Machine-learning estimates, not calculations

Calculations on Pm-3m YbHg(100) on Fm-3m RbCl(110) with ML-r2SCAN+rVV10 (remark: this method failed a lab check: work of separation) yield a work of separation of 0.4 J/m².

Calculations on VNi3(001) [I4/mmm] deposited on Bi2Se3(0001) [R-3m] with ML-r2SCAN+rVV10 (remark: this method failed a lab check: work of separation) yield a work of separation of 2.2 J/m².

With ML-r2SCAN+rVV10, we obtain for YSi2(001) [I4_1/amd] deposited on PaIr3(110) [Pm-3m] a work of separation of 4.8 J/m².

Calculations on SrHfO3(001) [Pnma] deposited on Al5C3N(0001) [P6_3/mmc] with ML-r2SCAN+rVV10 yield a work of separation of 1.3 J/m².

With ML-r2SCAN+rVV10, we obtain for Ga2AsP(001) [P-4m2] [zincblende (100)] deposited on CaZn2P2(10-11) [P-3m1] a work of separation of 0.9 J/m².

With ML-r2SCAN+rVV10, we obtain for GeTe(111) [Fm-3m] deposited on Y6WO12(10-11) [R-3] a work of separation of 1.2 J/m².

With ML-r2SCAN+rVV10, we obtain for TiH2(101) [I4/mmm] deposited on Nb3Ge(100) [Pm-3n] a work of separation of 2.7 J/m².

Calculations on InSe(0001) [R3m] deposited on UO2F2(0001) [R-3m] with ML-r2SCAN+rVV10 yield a work of separation of 0.2 J/m².

With ML-r2SCAN+rVV10, we obtain for NiTe2(0001) [P-3m1] deposited on BN(0001) [P6_3/mmc] (remark: this method failed a lab check: work of separation) a work of separation of 0.3 J/m².

With ML-r2SCAN+rVV10, we obtain for Zr(0001) on top of TiSi-terminated Ti5Si3(10−11) (remark: this method has passed no lab check, and failed one on pairs that react) a work of separation of 3.5 J/m².

Calculations on TiSb2(110) [I4/mcm] deposited on MoS2(0001) [P6_3/mmc] with ML-r2SCAN+rVV10 (remark: this method failed a lab check: work of separation) yield a work of separation of 0.4 J/m².

With ML-r2SCAN+rVV10, we obtain for P-31m Ta2N(10-10) on P-3m1 SiTe2(10-10) a work of separation of 2.5 J/m².